A fitted model's guesses for possibly hypothetical materials

With ML-r²SCAN, we obtain for Sr2Cu4MoO7 (Cmc21) (at 300 K) a κ<sub>L</sub> at 100 nm grain size of 1.2 W/(m·K).

With ML-r²SCAN, we obtain for Ge3Pd4Au2 (P2) (at 300 K) a κ<sub>L</sub> at 100 nm grain size of 0.8 W/(m·K).

With ML-r²SCAN, we obtain for BaLaCuSb4Te3Se6 (Iba2) (at 300 K) a κ<sub>L</sub> at 100 nm grain size of 0.5 W/(m·K).

Calculations on cubic Ag<sub>3</sub>Li<sub>3</sub>Y<sub>2</sub>F<sub>12</sub> (Ia-3d) (evaluated at temperature T = 300 K) with ML-r²SCAN yield a κ<sub>L</sub> at 100 nm grain size of 0.9 W/(m·K).

Calculations on SrAs2O4 (P42/m) (at 300 K) with ML-r²SCAN+U yield a κ<sub>L</sub> at 100 nm grain size of 1.9 W/(m·K).

With ML-r²SCAN, we obtain for monoclinic Zn<sub>3</sub>Co<sub>3</sub>O<sub>4</sub>F<sub>4</sub> (P2<sub>1</sub>/c) (evaluated at temperature T = 300 K) a κ<sub>L</sub> at 100 nm grain size of 3.9 W/(m·K).

With ML-r²SCAN, we obtain for Eu2Dy2Y4Br2O11 (P4/mmm) (at 300 K) a κ<sub>L</sub> at 100 nm grain size of 3.4 W/(m·K).

Calculations on cubic KBaGeNbO<sub>6</sub> (F-43m) (evaluated at temperature T = 300 K) with ML-r²SCAN+U yield a κ<sub>L</sub> at 100 nm grain size of 6 W/(m·K).

With ML-r²SCAN, we obtain for monoclinic Sc<sub>2</sub>S<sub>3</sub> (P2<sub>1</sub>/m) (evaluated at temperature T = 300 K) a κ<sub>L</sub> at 100 nm grain size of 3.4 W/(m·K).

With ML-r²SCAN+U, we obtain for SrMg14NiO16 (Pmmm) (at 300 K) a κ<sub>L</sub> at 100 nm grain size of 4.2 W/(m·K).

Calculations on rhombohedral ZrMn<sub>2</sub>Se<sub>4</sub> (R-3m) (evaluated at temperature T = 300 K) with ML-r²SCAN+rVV10 yield a κ<sub>L</sub> at 100 nm grain size of 1.7 W/(m·K).

Calculations on CaEu2F8 (P4/mcc) (at 300 K) with ML-r²SCAN yield a κ<sub>L</sub> at 100 nm grain size of 2.2 W/(m·K).